Surrogate-model predictions

When P-421c Pd4Se(001) on Pm-3m YbIn(100) is calculated with surrogate r2SCAN+rVV10, the work of separation W_sep is 3.8 J/m^2.
When barium(110) in contact with niobium pentoxide (111) is calculated with surrogate r2SCAN+rVV10 (remark: this method failed a lab check: a work of adhesion's change between two substrates), the work of separation W_sep is 1.9 J/m^2.